Estimates only: a machine-learned model predicted what each named method would give, and no value below is a calculation or measurement. Some random noise has been added.

The ML-r2SCAN data give the segregation energy (dopant energy at the best interface site minus that inside the semiconductor) for an interstitial W atom located at the Si(001)/YH2 boundary (remark: an idealized interface) as about -2.05 eV.
For a system consisting of the amorphous Dy0.9Si0.1O1.55/SiGe(001) heterointerface hosting an extra Mo atom between lattice sites (remark: an idealized interface; a learned potential made the glass), the ML-r2SCAN segregation energy (energy change on moving the dopant from inside the semiconductor to its most stable interface site) is about -3.2 eV.
We consider an interface between ZrSi2 and SiGe(001) containing Al occupying one Si site (remark: an idealized interface), for which the ML-r2SCAN best-site segregation energy is -0.8 eV.
Q: What is the ML-r2SCAN interfacial segregation energy (energy at the preferred interface site, taking the semiconductor interior as zero) for the Zr2Si/Si(111) heterointerface hosting an extra Pt atom between lattice sites (remark: an idealized interface)? A: about -1.9 eV.
In the case of B on a host lattice site at the interface between ZrOs and Si(001) (remark: an idealized interface), the dopant segregation energy (best interface site relative to the semiconductor interior, negative if the interface is preferred) from ML-r2SCAN is -0.5 eV.
